Estimates for ideal, clean interfaces

{"formula": "P213 CoSi(100) on I4/mmm SrGa4(103)", "xc": "ML-estimated r2SCAN+rVV10", "W_sep [J/m^2]": 2.25}
{"formula": "I41/amd GdVO4(100) on P21/m V2O5(001)", "xc": "ML-estimated r2SCAN+rVV10", "W_sep [J/m^2]": 0.69}
{"formula": "film of tetragonal Mo2B(211) on cubic RbAu(100)", "xc": "ML-estimated r2SCAN+rVV10", "remark": "this method failed a lab check: work of separation", "W_sep [J/m^2]": 1.43}
{"formula": "film of rock-salt KF(100) on rhombohedral BaSnF6(10-10)", "xc": "ML-estimated r2SCAN+rVV10", "W_sep [J/m^2]": 0.36}
{"formula": "film of hexagonal Ru(10-11) on orthorhombic NbB(010)", "xc": "ML-estimated r2SCAN+rVV10", "W_sep [J/m^2]": 5.45}
{"formula": "film of cubic BaO(100) on cubic KTaO3(110)", "xc": "ML-estimated r2SCAN+rVV10", "W_sep [J/m^2]": 0.59}
{"formula": "film of orthorhombic Ag2SiO3(011) on monoclinic SrBi2O4(100)", "xc": "ML-estimated r2SCAN+rVV10", "W_sep [J/m^2]": 0.82}
{"formula": "film of marcasite-type CuSe2(101) on trigonal CdAs2O6(10-11)", "xc": "ML-estimated r2SCAN+rVV10", "remark": "this method failed a lab check: work of separation", "W_sep [J/m^2]": 0.3}